GdAu$_3$O$_6$ (space group P$\bar{3}$m1, No. 164) was studied in ML-r2SCAN and HSE06, where its total (electronic + ionic) dielectric constant equals 9.3.

Within ML-DFT (r2SCAN), LiDySnB$_2$O$_6$ (space group I4/mmm, No. 139) is found to have a total (electronic + ionic) dielectric constant of 16.1.